Estimates from a network trained on simulations (not first-principles results)

## non-crystalline H50Ta38N12 (2.176 g/cc)
ML-r2SCAN+rVV10 results
remark: a learned potential made the glass
energy of formation from the elements: -0.33 eV/atom

## amorphous Hf81Si15Al4 oxide
ML-r2SCAN+rVV10 results
remark: a learned potential made the glass
energy of formation from the elements: -3.58 eV/atom

## non-crystalline ZrO2-Nb2O5-TiO2-SrO (17.8 mol% SrO, 16.7 mol% TiO2 and 11.1 mol% Nb2O5, balance ZrO2)
ML-r2SCAN+rVV10 results
remark: a learned potential made the glass
energy of formation from the elements: -3.42 eV/atom

## non-crystalline SnO2-In2O3-WO3 (22.7 mol% In2O3 and 22.1 mol% WO3, balance SnO2)
ML-r2SCAN+rVV10 results
remark: a learned potential made the glass
energy of formation from the elements: -1.87 eV/atom

## amorphous Zr40Si32In28 oxide
ML-r2SCAN+rVV10 results
remark: a learned potential made the glass
energy of formation from the elements: -2.94 eV/atom

## amorphous W62B31N7
ML-r²SCAN results
remark: a learned potential made the glass
energy of formation from the elements: 0.06 eV/atom

## non-crystalline HfO2-ZrO2-MgO (29 mol% ZrO2 and 15 mol% MgO, balance HfO2)
ML-r2SCAN+rVV10 results
remark: a learned potential made the glass
energy of formation from the elements: -3.62 eV/atom

## non-crystalline Te49Se28Si23
ML-r2SCAN+rVV10 results
remark: a learned potential made the glass
energy of formation from the elements: -0.11 eV/atom

## non-crystalline BaO-B2O3 (28.2 mol% B2O3, balance BaO)
ML-r2SCAN+rVV10 results
remark: a learned potential made the glass
energy of formation from the elements: -2.99 eV/atom

## amorphous Al37Fe23B22Ta18
ML-r²SCAN results
remark: a learned potential made the glass
energy of formation from the elements: -0.08 eV/atom

## non-crystalline Te66Si30Hf4
ML-r2SCAN+rVV10 results
remark: a learned potential made the glass
energy of formation from the elements: -0.02 eV/atom

## amorphous Ca73Al27 oxide
ML-r2SCAN+rVV10 results
remark: a learned potential made the glass
energy of formation from the elements: -3.18 eV/atom

## amorphous Al72Ta17Ca11
ML-r²SCAN results
remark: a learned potential made the glass
energy of formation from the elements: -0.04 eV/atom

## non-crystalline Si0.55C0.45 (2.644 g/cc)
ML-r2SCAN+rVV10 results
remark: a learned potential made the glass
energy of formation from the elements: 0.24 eV/atom

## non-crystalline Hf0.44Zr0.41Si0.15O1.11N0.6
ML-r2SCAN+rVV10 results
remark: a learned potential made the glass
energy of formation from the elements: -2.85 eV/atom

## non-crystalline S45Ga30Te25
ML-r2SCAN+rVV10 results
remark: a learned potential made the glass
energy of formation from the elements: -0.43 eV/atom